Rough figures, taken from calculations and perturbed at random.

With exchange and correlation described by approximate DFT-HSE06, the migration energy barrier Em parallel to the (0 0 1) plane for Au diffusing interstitially in wurtzite beryllium monoxide (P63mc, -1 charge state) (remark: In r2SCAN a form with the displaced host atom further from the guest, or the host further rearranged, lies up to 0.3 eV below the lowest compact form) is about 1.34 eV.
Modelling Mn diffusing interstitially in gallium monoarsenide (+2 charge state, unpaired electrons: 5) with approximate DFT-r2SCAN, one finds that the migration barrier for 3D diffusion is about 0.57 eV.
For the migration barrier for 3D diffusion of Ca migration by the interstitial mechanism in GaAs (F-43m, zinc-blende, charge +2), approximate DFT-r2SCAN yields 1.11 eV.
In the approximate DFT-r2SCAN description of diffusion of the Sn_B-V_B complex in zinc-blende boron nitride (F-43m, -2 charge state), the migration barrier for 3D diffusion is 4.11 eV.
In approximate DFT-r2SCAN, the migration barrier for 3D diffusion associated with Br diffusing interstitially in gallium monoarsenide (+1 charge state) is about 1.2 eV.
The migration barrier for 3D diffusion for Si diffusing interstitially in aluminium arsenide (neutral) (remark: At the highest saddle the closed shell isn't the lowest electronic state; If the spin changes on the way, to 2 unpaired electrons, the barrier in r2SCAN could be as low as 0.52 eV), according to approximate DFT-r2SCAN, is 0.2 eV.
The approximate DFT-r2SCAN migration barrier for 3D diffusion for Ta diffusing interstitially in garnet Y3Al5O12 (Ia-3d, +5 charge state) (remark: In r2SCAN a form with the displaced host atom further from the guest, or the host further rearranged, lies up to 0.5 eV below the lowest compact form) is about 2.00 eV.
The table lists the approximate DFT-HSE06 Em along [0 0 1] for C diffusing interstitially in rutile titanium(IV) oxide (P42/mnm, +4 charge state) as about 0.34 eV.
